Surrogate-model predictions

With surrogate r²SCAN+rVV10, we obtain for Ta₃B₂ (100) deposited on SrNiF₆ (11-20) (remark: this method failed a lab check: work of separation) a separation work of 4.67 J/m^2. With surrogate r²SCAN+rVV10, we obtain for Pm-3m BaNbO3(100) on C2/m TaSb2(20-1) a separation work of 1.33 J/m^2.